ML estimates for materials that may not exist (not simulated directly)

Crystal & Functional & Remark & Mass density ρ$_{m}$ [g/cm3] \\
\hline
melt-quenched amorphous La$_{0.52}$Hf$_{0.21}$Bi$_{0.14}$Nb$_{0.13}$O$_{1.735}$ & ML-r2SCAN+rVV10 & a learned potential made the glass & 7.02 \\